1. Mg<sub>2</sub>ZnO<sub>3</sub> (magnesium zinc oxide) (No. 164), N<sub>O</sub>: ML-r2SCAN with HSE06 band edges (remark: further charges may be stable) (−/0) charge transition level above the VBM 2.00 eV
2. InAl<sub>2</sub>Sb<sub>3</sub> (indium aluminum antimonide) (No. 9), Au<sub>Al</sub>: ML-r2SCAN+rVV10 with HSE06 band edges (remark: further charges may be stable) (−/0) charge transition level above the VBM 0.36 eV